Estimates, from a fitted model

For each compound: ML-estimated lattice part of the thermal conductivity [W/(m K)]; ML-estimated Debye temperature [K]; ML-estimated volume per atom [Å³/atom]; ML-estimated energy of formation [eV/at.]; ML-estimated thermal conductivity [W/(m K)]
Eu5Al2Bi6: 1.06, 150, 33.5, -0.8, 1.15
Ce0.98Y0.02: 2.83, 140, 33.0, -0.08, 9.4
MnGaCuSe3: 3.19, 230, 22.9, -0.67, 1.87
Ho3Bi: 2.38, 180, 28.8, -0.61, 3.67
cubic ZnTi(PtS)2 (No. 216): 3.82, 260, 16.71, -0.9, 1.99
GeBi3AsO7: 0.83, 270, 15.02, -1.4, 1.11
cubic Fe0.9Sn0.1NiSb6 (No. 204): 2.27, 260, 23.2, -0.12, 4.69
EuV3Ni5: 7.4, 320, 13.87, -0.20, 7.6